Machine-learning estimates, not calculations

low quartz (SiO2), extra, interstitial O atom beside Sr at a Si site by surrogate HSE06 (remark: shallow levels aren't counted) -> transition level for +2/+1 relative to the VBM 0.99 eV
monoclinic ZrO2, nearest-neighbor pair of gallium substituting for zirconium and substitutional carbon on the zirconium sublattice by ML-estimated HSE06 (remark: shallow levels aren't counted) -> ε(0/-1) referenced to the valence band edge 1.08 eV
4H-SiC, substitutional aluminum on the carbon sublattice paired with an O_i interstitial by surrogate HSE06 -> E_B (neutral) 1.35 eV
Ti [P63/mmc], H substituting Ti and migrating via a Ti vacancy, hcp by ML-estimated r2SCAN -> migration enthalpy 0.8 eV
MgO, Mn interstitial, q = 0, rock-salt by estimated r2SCAN -> hopping barrier for long-range diffusion 0.26 eV
rutile SnO2 [P42/mnm], Ca_Sn-Si_Sn complex by ML-HSE06 -> complex binding energy with E_F at the conduction band's bottom 0.41 eV
ZnS [F-43m], +2 state of Mo atom at an interstitial site, zinc-blende by estimated r2SCAN -> hopping barrier for long-range diffusion 1.01 eV
zinc-blende ZnTe, Al_Zn-O_i complex by ML-predicted HSE06 -> binding energy of the complex formed via Al_Zn(+1) + O_i(0) → Al_Zn–O_i(+1) 0.28 eV